Please note that all values here are machine-learned estimates of the indicated method's results, not actual calculations or measurements. Some random noise has been added.

According to estimated HSE06, the pair dissociation energy (energy needed to split the neutral pair into isolated neutral defects) for a single Ti interstitial and Sr at a site normally held by Si side by side in Si equals 2.5 eV.
For the pairing energy (isolated neutral defects minus neutral pair, positive if bound) of a complex of the Ni_i defect and one Cl atom in an interstitial position at nearest-neighbour separation in Si (Fd-3m), estimated HSE06 yields 0.3 eV.
Our estimated HSE06 estimate of the pairwise binding energy for Pt at an interstitial site with the H_Si substitutional defect as its nearest neighbour in SiGe (F-43m) (remark: all defects neutral) is 2.8 eV.
Applied to interstitial Zn held at a complex of one vacancy and four C on adjoining lattice sites in Ge (Fd-3m), estimated HSE06 gives the trapping energy (energy released when the neutral cluster binds one more neutral interstitial) as about 4.2 eV.
For SiGe, ordered as zinc blende (the real alloy is random) with substitutional Au on the Ge site sitting right next to an extra C atom between lattice sites, the estimated HSE06 binding energy (separated minus paired, all defects neutral) is 0.9 eV.
For the defect in Si (Fd-3m) made by adding an extra Nb atom between lattice sites to a vacancy decorated with one Al on adjacent substitutional sites, we find the estimated HSE06 trap binding energy (last interstitial only, all species neutral, positive if trapped) to be about 2.59 eV.
As for a complex of one vacancy and three N on adjoining lattice sites in Si (Fd-3m) with a single O interstitial attached, the neutral-interstitial binding energy with estimated HSE06 comes out at about 1.1 eV.
The short answer is that the estimated HSE06 neutral-pair binding energy (positive when the pair is more stable than its separate neutral parts) for an extra H atom between lattice sites paired with the Be-on-Ge substitution at nearest-neighbour distance in SiGe, ordered as zinc blende (the real alloy is random) is about 2.38 eV.
Applied to a pair of adjacent defects in SiGe (F-43m) comprising Cd occupying one Si site and a single N atom replacing Si, estimated HSE06 gives the pair binding strength (energy by which the neutral pair lies below its separate neutral constituents) as about 1.4 eV.
For a system consisting of the nearest-neighbour pair of the H_i defect and the Mo_i defect in germanium (remark: all defects neutral), the estimated HSE06 defect-pair binding energy is 2.4 eV.
Question: For interstitial O added to a dopant-vacancy complex of composition Te2V in Si (remark: all defects neutral), what is the interstitial-to-cluster binding energy in estimated HSE06? Answer: 2.4 eV.
Going by estimated HSE06, the total binding energy (neutral cluster relative to all its separate neutral parts, positive if bound) for the Mg2Ge2V complex in Si should be 5.2 eV.
